Surrogate-model predictions (not simulated directly).

[ML-DFT (r2SCAN)] Hg6 Mg2 S3 Se1 Te4 in Cm, at T = 300 K: isotope-pure lattice thermal conductivity (LTC) = 0.41 W/m·K
[ML-DFT (r2SCAN)] silver iron aluminum oxide Ag2FeAlO4 in P-3m1, at T = 300 K: isotope-pure lattice thermal conductivity (LTC) = 27.1 W/m·K
[ML-r2SCAN+rVV10] Be2 Ir1 Sb1 Te4 in I-42m: isotropic average of the lattice thermal conductivity tensor at 300 K without isotopic disorder (phonon Boltzmann equation, r2SCAN meta-GGA) = 13.8 W/m·K
[ML-r2SCAN+rVV10] cesium yttrium zinc telluride CsYZnTe3 in Cmcm: isotropic average of the lattice thermal conductivity tensor at 300 K without isotopic disorder (phonon Boltzmann equation, r2SCAN meta-GGA) = 1.18 W/m·K
[ML-DFT (r2SCAN)] rubidium potassium magnesium hydride RbKMgH4 in Cmcm, temperature: 300: isotropic average of the lattice thermal conductivity tensor at 300 K without isotopic disorder (phonon Boltzmann equation, r2SCAN meta-GGA) = 4.1 W/m·K
[ML-r2SCAN+rVV10] PtS2O5 in C2/c, at 300 K: isotope-pure lattice thermal conductivity (LTC) = 3.3 W/m·K
[ML-DFT (r2SCAN)] calcium indium sulfide Ca2In2S5 in P-3m1, at T = 300 K: isotope-pure lattice thermal conductivity (LTC) = 7.4 W/m·K
[ML-DFT (r2SCAN)] strontium magnesium beryllium oxide SrMgBe4O7 in P4_2/m, temperature: 300: isotropic average of the lattice thermal conductivity tensor at 300 K without isotopic disorder (phonon Boltzmann equation, r2SCAN meta-GGA) = 9.1 W/m·K
[ML-DFT (r2SCAN)] H1 Na3 Te1 in P6_3/mmc: isotropic average of the lattice thermal conductivity tensor at 300 K without isotopic disorder (phonon Boltzmann equation, r2SCAN meta-GGA) = 1.26 W/m·K
[ML-DFT (r2SCAN)] strontium yttrium lutetium oxide Sr6Y2Lu4O15 in C2: isotropic average of the lattice thermal conductivity tensor at 300 K without isotopic disorder (phonon Boltzmann equation, r2SCAN meta-GGA) = 5.4 W/m·K
[ML-DFT (r2SCAN)] Mg1 O6 Sn2 Te1 in C2/c, at T = 300 K: isotope-pure lattice thermal conductivity (LTC) = 3.3 W/m·K
[ML-DFT (r2SCAN)] yttrium aluminum fluoride YAlF6 in R-3, at T = 300 K: isotope-pure lattice thermal conductivity (LTC) = 2.45 W/m·K
[ML-DFT (r2SCAN)] sodium magnesium arsenide NaMgAs in P4/nmm: isotropic average of the lattice thermal conductivity tensor at 300 K without isotopic disorder (phonon Boltzmann equation, r2SCAN meta-GGA) = 2.53 W/m·K
[ML-DFT (r2SCAN)] magnesium yttrium sulfide MgY2S4 in Fd-3m: isotropic average of the lattice thermal conductivity tensor at 300 K without isotopic disorder (phonon Boltzmann equation, r2SCAN meta-GGA) = 8.6 W/m·K
[ML-DFT (r2SCAN)] barium aluminum oxide BaAl4O7 in Pnma: isotropic average of the lattice thermal conductivity tensor at 300 K without isotopic disorder (phonon Boltzmann equation, r2SCAN meta-GGA) = 1.99 W/m·K
[ML-r2SCAN+rVV10] CsCa3SiAs in P4/nmm, temperature: 300: isotropic average of the lattice thermal conductivity tensor at 300 K without isotopic disorder (phonon Boltzmann equation, r2SCAN meta-GGA) = 2.17 W/m·K
[ML-DFT (r2SCAN)] SmErO3 in Pnma, at 300 K: isotope-pure lattice thermal conductivity (LTC) = 1.82 W/m·K
[ML-DFT (r2SCAN)] K5NaNpO11 in P-1, at 300 K: isotope-pure lattice thermal conductivity (LTC) = 1.04 W/m·K
[ML-DFT (r2SCAN)] LaBiO3 in Pnma, at 300 K: isotope-pure lattice thermal conductivity (LTC) = 3.13 W/m·K
[ML-r2SCAN+rVV10] cesium zinc bismuth nitride Cs2ZnBiN in P2_1/m, at T = 300 K: isotope-pure lattice thermal conductivity (LTC) = 1.04 W/m·K
[ML-r2SCAN+rVV10] magnesium zinc selenide MgZnSe2 in Pmn2_1, at T = 300 K: isotope-pure lattice thermal conductivity (LTC) = 13.1 W/m·K
[ML-DFT (r2SCAN)] CsKRbTcO4 in P21, at 300 K: isotope-pure lattice thermal conductivity (LTC) = 0.59 W/m·K
[ML-r2SCAN+rVV10] rubidium lanthanum cadmium telluride RbLaCdTe3 in Cmcm, at T = 300 K: isotope-pure lattice thermal conductivity (LTC) = 0.82 W/m·K
[ML-DFT (r2SCAN)] CsNdZnTe3 in Cmcm: isotropic average of the lattice thermal conductivity tensor at 300 K without isotopic disorder (phonon Boltzmann equation, r2SCAN meta-GGA) = 0.79 W/m·K